Estimates, from a fitted model

Columns: ML-estimated elastic constant C11 [GPa]; ML-estimated average atomic volume [Å^3]
La3ScO6 (R-3) = 214 16.2
CaF4Fe = 137 13.2
Co(InO2)2 = 227 12.4
Hf0.9Ta0.1C0.967 = 517 12.6
Ba3In6Ga6TeO23 = 175 13.9
Cu2.4Mn1.6O = 174 12.3
Cu0.03Zn10.6Co2.34 (I-43m) = 187 13.8
LaCu = 65 24
Mo3Sb6.07Te0.93 = 183 22
SrBr2O6 = 56 16.4
Nb17Ge31 = 295 16.3
Pt3Si = 308 14.4
Ca4MnNb4CO17 = 170 12.5
VTiAs = 216 15.1
PbNi0.11Nb0.89O3 = 164 13.8
SF2 = 15.4 17.0